Learned estimates of DFT results for real and hypothetical materials.

| compound | theory | remark | formation energy per atom [eV atom⁻¹] |
|---|---|---|---|
| glassy Al20.7Y16P2.3O60.9 | ML-r²SCAN+rVV10 | a learned potential made the glass | -3.47 |
| glassy Hf19Ba16.3Zr1.9Si1.6O61.2 | ML-r²SCAN+rVV10 | a learned potential made the glass | -3.52 |
| melt-quenched amorphous WY (atomic ratio W:Y = 56:44) | ML-r²SCAN | a learned potential made the glass | 0.41 |
| glassy Zr14W12.3Te2.9O70.8 | ML-r²SCAN+rVV10 | a learned potential made the glass | -2.74 |
| amorphous B72Al28 oxide | ML-r²SCAN+rVV10 | a learned potential made the glass | -2.70 |
| glassy La17.3Ba11.5Nb9.6O61.5 | ML-r²SCAN+rVV10 | a learned potential made the glass | -3.38 |
| amorphous Ni72Y28 | ML-r²SCAN | a learned potential made the glass | -0.23 |
| glassy TaNH (atomic ratio Ta:N:H = 43:30:27, ρ = 2.491 g/cm³) | ML-r²SCAN+rVV10 | a learned potential made the glass | -0.60 |
| amorphous Zn68Ga20Se12 oxide | ML-r²SCAN+rVV10 | a learned potential made the glass | -1.69 |
| glassy Sn16.4Zn12.1Ga10.6O60.9 | ML-r²SCAN+rVV10 | a learned potential made the glass | -1.78 |
| amorphous Fe79Ti9Co6Nb6 | ML-r²SCAN | a learned potential made the glass | 0.09 |
| glassy GeTeS (atomic ratio Ge:Te:S = 10:85:5) | ML-r²SCAN+rVV10 | a learned potential made the glass | 0.09 |
| amorphous Ca49Al37Si14 oxynitride with 50% N | ML-r²SCAN+rVV10 | a learned potential made the glass | -2.22 |
| amorphous Ge47Co32Zn21 oxide | ML-r²SCAN+rVV10 | a learned potential made the glass | -1.75 |
| melt-quenched amorphous TaSbB (atomic ratio Ta:Sb:B = 80:15:5) | ML-r²SCAN+rVV10 | a learned potential made the glass | 0.07 |
| glassy Hf13.1In12.8Si9.6O64.5 | ML-r²SCAN+rVV10 | a learned potential made the glass | -2.85 |
| amorphous S54Ge10Te36 | ML-r²SCAN+rVV10 | a learned potential made the glass | 0.00 |
| amorphous Sb14As11Te75 | ML-r²SCAN+rVV10 | a learned potential made the glass | 0.08 |
| amorphous Si43Al39Ca18 oxynitride with 20% N | ML-r²SCAN+rVV10 | a learned potential made the glass | -2.74 |
| glassy Si–Sr–O–N (31.8 at.% Si, 3.9 at.% Sr, 57.9 at.% O and 6.4 at.% N) | ML-r²SCAN+rVV10 | a learned potential made the glass | -2.78 |
| amorphous Ti61Ge14Nb13Si12 oxide | ML-r²SCAN+rVV10 | a learned potential made the glass | -2.96 |
| amorphous Si84Zr16 oxynitride with 78% N | ML-r²SCAN+rVV10 | a learned potential made the glass | -1.53 |
| glassy Zr12Y7.3Ta7Si7O66.6 | ML-r²SCAN+rVV10 | a learned potential made the glass | -3.42 |
| amorphous Ta54Y46 oxide | ML-r²SCAN+rVV10 | a learned potential made the glass | -3.44 |